Task: estimate the ML-HSE06 + SOC result for InAs0.875Sb0.125/In0.875Al0.125P0.6875Sb0.3125 on Al0.0625Ga0.9375Sb(001) (remark: this method failed a lab check).
Answer: electron barrier from the first layer into the second 0.55 eV

Q: What does ML-r²SCAN give for tetragonal Y2SiC2 (space group I4/mmm)?
A: The resistivity at 300 K is 31.9 μΩ cm.